At the ML-DFT (r2SCAN) level, Al2AuMg2Te2 (space group P-3m1, #164) shows a modulus of rigidity of 16.0 GPa.